Machine-learning estimates, not calculations

| formula | symmetry | case | method | result |
|---|---|---|---|---|
| monoclinic HfO2 | P21/c | interstitial Cu next to interstitial Li | ML-estimated HSE06 | binding energy of the complex formed via Cu_i(+1) + Li_i(+1) → Cu_i–Li_i(+2) 0.01 eV |
| m-ZrO2 | - | pair made of nitrogen substituting for oxygen and vanadium at an interstitial site | surrogate HSE06 | binding energy (positive if they attract) (N_O(-1) + vanadium_i(-1) → N_O–vanadium_i(-2)) 0.08 eV |
| 4H-SiC | - | interstitial Li next to interstitial O | surrogate HSE06 | binding energy (positive if they attract) (Fermi level at mid-gap) 1.06 eV |
| θ-Al2O3 | - | Ca substituting for Al directly beside the H interstitial | ML-predicted HSE06 | charge-conserving binding energy for Ca_Al(-1) + H_i(-1) → Ca_Al–H_i(-2) -0.25 eV |
| alpha-GaN | - | Te on N's site next to interstitial Be | ML-HSE06 | binding energy of the neutral pair -0.11 eV |
| diamond cubic Si | - | single Co interstitial and P substituting for Si side by side | surrogate HSE06 | reaction energy gain for P_Si(+1) + Co_i(0) → P_Si–Co_i(+1) -0.05 eV |
| α-quartz SiO2 | P3221 | Be_Si-Li_i complex | estimated HSE06 | binding energy when E_F lies at the valence band's top 0.29 eV |